Machine-learning estimates, not calculations

4H-SiC, interstitial Cu atom as a nearest neighbour of Pt substituting for Si; estimated HSE06; binding energy (positive if they attract) (Pt_Si(-2) + Cu_i(0) → Pt_Si–Cu_i(-2)): 1.76 eV
monoclinic ZrO2 (space group P21/c), complex of a F_i interstitial and an O_i interstitial; ML-HSE06; binding energy evaluated at mid-gap: 0.08 eV
polar orthorhombic HfO2, substitutional Se on the O sublattice beside Al substituting for Hf; estimated HSE06 (remark: shallow levels aren't counted); transition level for +5/+3 relative to the VBM: 1.16 eV